Calculated results with some random noise added

O on N's site next to O on N's site in beta-Si3N4 (space group P63/m) was studied in approximate hybrid DFT (HSE06) (remark: the host may rearrange around O_N(-1)), where its pairing energy for O_{N}′ + O_{N}• → (O_{N}-O_{N})× (positive means attraction) equals 1.45 eV. Within approximate hybrid DFT (HSE06), the Se_{S}–Vac_{Mo} center in 2H-moly disulfide (space group P6₃/mmc) is found to have a pairing energy for Se_{S}× + Vac_{Mo}× → (Se_{S}-Vac_{Mo})× (positive means attraction) of -0.54 eV. Within approximate hybrid DFT (HSE06), the F_{C}–N_{C} center in 4H-carborundum is found to have a pairing energy for neutral defects (positive means attraction) of 1.26 eV. Within approximate hybrid DFT (HSE06), the Vac_{C}–Hᵢ center in diamond (carbon) is found to have a pairing energy for Vac_{C}× + Hᵢ• → (Vac_{C}-Hᵢ)• (positive means attraction) of 5.17 eV. Within approximate hybrid DFT (HSE06), In on Hf's site next to N on O's site in monoclinic HfO2 (space group P21/c) is found to have a pairing energy for In_{Hf}′ + N_{O}•• → (In_{Hf}-N_{O})• (positive means attraction) of 0.87 eV. Within approximate hybrid DFT (HSE06), the Al_{Si}–F_{O} center in low quartz (silicon(IV) oxide) is found to have a pairing energy for Fermi level in the middle of the gap (positive means attraction) of 1.79 eV. The Si_{Al}–Si_{Al} center in theta-aluminum(III) oxide was studied in approximate hybrid DFT (HSE06), where its pairing energy for Si_{Al}• + Si_{Al}• → (Si_{Al}-Si_{Al})•• (positive means attraction) equals -0.28 eV. The Li_{Zn}–Vac_{Zn} center in indium gallium zinc oxide (space group P2/m) (an ordered alloy) was studied in approximate hybrid DFT (HSE06) (remark: the host may rearrange around Li_Zn–v_Zn(0); the host may rearrange around v_Zn(+1); a lower state of v_Zn(+1) may be missing), where its pairing energy for Fermi level at the valence band maximum (positive means attraction) equals -0.24 eV. The B_{Ga}–Zn_{Ga} center in gallium mononitride was studied in approximate hybrid DFT (HSE06), where its pairing energy for B_{Ga}× + Zn_{Ga}′ → (B_{Ga}-Zn_{Ga})′ (positive means attraction) equals -0.01 eV. The Al_{Si}–P_{Si} center in zircon (ZrSiO₄) was studied in approximate hybrid DFT (HSE06), where its pairing energy for Al_{Si}′ + P_{Si}′ → (Al_{Si}-P_{Si})′′ (positive means attraction) equals 0.25 eV. The La_{Ca}–Fᵢ center in fluorite calcium difluoride was studied in approximate hybrid DFT (HSE06), where its pairing energy for neutral defects (positive means attraction) equals 7.81 eV. Within approximate hybrid DFT (HSE06), the Mg_{B}–Hᵢ center in boron nitride (space group F4̄3m) is found to have a pairing energy for neutral defects (positive means attraction) of 5.06 eV. F on O's site next to interstitial O in β-Ga2O3 (space group C2/m) was studied in approximate hybrid DFT (HSE06) (remark: the host may rearrange around F_O–O_i(+2)), where its pairing energy for F_{O}• + Oᵢ• → (F_{O}-Oᵢ)•• (positive means attraction) equals -0.73 eV. Within approximate hybrid DFT (HSE06), Hf on Y's site next to interstitial H in cubic Y2O3 (space group Ia-3) is found to have a pairing energy for Hf_{Y}• + Hᵢ• → (Hf_{Y}-Hᵢ)•• (positive means attraction) of -0.35 eV. Within approximate hybrid DFT (HSE06), N on O's site next to interstitial Zn in wurtzite ZnO (space group P63mc) (remark: the host may rearrange around N_O(+3)) is found to have a pairing energy for Fermi level at the valence band maximum (positive means attraction) of -0.92 eV. The B_{Si}–Vac_{N} center in sinoite (disilicon dinitride oxide) was studied in approximate hybrid DFT (HSE06) (remark: B_Si–v_N(+2) can rearrange into a lower defect; B_Si–v_N can rearrange into a lower defect; v_N can rearrange into a lower defect), where its pairing energy for B_{Si}• + Vac_{N}• → (B_{Si}-Vac_{N})•• (positive means attraction) equals 3.96 eV. The Ga_{Sn}–Hᵢ center in tetragonal tin(II) oxide was studied in approximate hybrid DFT (HSE06), where its pairing energy for Ga_{Sn}′ + Hᵢ• → (Ga_{Sn}-Hᵢ)× (positive means attraction) equals 2.3 eV. The Fᵢ–Fᵢ center in elemental silicon was studied in approximate hybrid DFT (HSE06), where its pairing energy for Fᵢ′ + Fᵢ• → (Fᵢ-Fᵢ)× (positive means attraction) equals 1.41 eV. The O_{S}–Hᵢ center in tungstenite (tungsten(IV) sulfide) (space group P6₃/mmc) was studied in approximate hybrid DFT (HSE06), where its pairing energy for Fermi level at the conduction band minimum (positive means attraction) equals 0.2 eV. The Ga_{Zr}–Ta_{Zr} center in m-zirconium(IV) oxide was studied in approximate hybrid DFT (HSE06), where its pairing energy for Ga_{Zr}× + Ta_{Zr}• → (Ga_{Zr}-Ta_{Zr})• (positive means attraction) equals 0.13 eV. The Ga_{Al}–Nᵢ center in aluminium nitride was studied in approximate hybrid DFT (HSE06), where its pairing energy for Ga_{Al}× + Nᵢ′ → (Ga_{Al}-Nᵢ)′ (positive means attraction) equals 0.06 eV. Within approximate hybrid DFT (HSE06), the C_{O}–Ta_{Hf} center in hafnium zirconate (space group Pc) (an ordered alloy) is found to have a pairing energy for C_{O}•• + Ta_{Hf}• → (C_{O}-Ta_{Hf})••• (positive means attraction) of 0.47 eV. The O_{Se}–Ta_{W} center in 2H-tungsten(IV) selenide (space group P6₃/mmc) was studied in approximate hybrid DFT (HSE06), where its pairing energy for Fermi level at the conduction band minimum (positive means attraction) equals 0.74 eV. Within approximate hybrid DFT (HSE06), interstitial H next to interstitial H in rutile GeO2 (space group P42/mnm) is found to have a pairing energy for Hᵢ• + Hᵢ• → (Hᵢ-Hᵢ)•• (positive means attraction) of -0.66 eV. The F_{O}–Ta_{Sn} center in rutile tin(IV) oxide (space group P4₂/mnm) was studied in approximate hybrid DFT (HSE06), where its pairing energy for neutral defects (positive means attraction) equals -0.36 eV. Within approximate hybrid DFT (HSE06), the B_{Si}–La_{Hf} center in zircon-type hafnium(IV) silicate is found to have a pairing energy for B_{Si}× + La_{Hf}′ → (B_{Si}-La_{Hf})′ (positive means attraction) of 0.35 eV. The Hᵢ–Hᵢ center in rutile titanium(IV) oxide was studied in approximate hybrid DFT (HSE06) (remark: sensitive to the host's soft mode), where its pairing energy for Fermi level in the middle of the gap (positive means attraction) equals -0.02 eV.